Estimates, from a fitted model

# ML-estimated band gap [eV]; ML-estimated formation enthalpy [eV/at.]
Ga5LiS8, 3.46 -1.04
Co6Te5S16, 1.13 -0.33
Ge0.8Sn0.2O2, 4.28 -1.96
PrH3 (praseodymium trihydride), 2.20 -0.60
Zn0.8Cd0.2In4P4Se, 1.44 -0.44
CdGaInSe4 (#82), 2.12 -0.71
Gd0.8Sm0.2Cl3, 5.47 -2.61
Sn0.927Bi0.103S, 0.91 -0.47
O11PbTi2V2, 2.19 -2.47
Br2CuSSb, 1.61 -0.50
Sm2SF4, 4.40 -3.93
Cl7KTe, 2.47 -0.96
Sr0.45Ba0.05VO3, 2.70 -2.68
FeGd2O6Sc, 2.55 -3.32
Pnma Ca3GaSb3, 0.70 -0.92
In0.67Ga0.33Bi0.0318As0.9682 (#216), 0.50 -0.30
LaSb3Zn3 (#194), 0.06 -0.49
AsBaBiO (#129), 0.44 -1.47
CuBiOCl2, 1.72 -1.02
Sm2HfS5, 1.53 -2.15
Ba3MgNbO9V, 3.09 -3.17
As8BaGe6, 0.85 -0.23
Ca12FeN9, 1.36 -0.95
Cl3H2O9Rb, 7.87 -0.50